1. Sc18BeZn2Bi6 (Immm, No. 71): ML-HSE06 predicted energy band gap 0.00 eV
2. BaS (100) (Fm-3m)/TaN (11-20) (P-62m) stack: ML-r2SCAN+rVV10 (remark: this method failed a lab check) interfacial work of separation 0.63 J m⁻²